{"formula": "tetragonal ZnHg₄As₂F₄", "sg": "I4̄2m", "xc": "ML-r²SCAN+rVV10", "modulus of rigidity (G) [GPa]": 9}
{"formula": "monoclinic UTl₂LiSe₄", "sg": "P2/m", "xc": "ML-r²SCAN+rVV10", "hole effective mass [m0]": 0.8}
{"formula": "monoclinic Bi₂Mo₂Ca", "sg": "P2₁/m", "case": "(001)-oriented surface", "xc": "ML-r2SCAN meta-GGA", "work function φ [eV]": 3.4}
{"formula": "orthorhombic AgYBaS₃", "sg": "Cmcm", "case": "Ag monovacancy (VAg)", "xc": "ML-HSE06 hybrid DFT", "remark": "further charges may be stable", "(1-/0) CTL above the VBM [eV]": 0.1}
{"formula": "triclinic Mo₄Gd₂O₁₅", "sg": "P1̄", "xc": "ML-r2SCAN meta-GGA", "modulus of rigidity (G) [GPa]": 30}
{"formula": "amorphous Si₀.₆₈B₀.₁₁Zr₀.₁₁Ca₀.₁O₁.₈₄", "xc": "ML-r²SCAN with HSE06's shift", "remark": "a learned potential made the glass; this method failed a lab check", "predicted Tauc optical gap [eV]": 6.1}
{"formula": "amorphous Ga₀.₇₄Ti₀.₂₆O₁.₆₃", "xc": "ML-r2SCAN meta-GGA", "remark": "a learned potential made the glass", "total dielectric constant (electronic + ionic)": 14}
{"formula": "monoclinic AlMg₂Ge₂P₅", "sg": "P2₁", "case": "P antisite on the Al site (PAl)", "xc": "ML-r²SCAN+rVV10 with HSE06 band edges", "remark": "further charges may be stable", "(0/1+) CTL above the VBM [eV]": 1.2}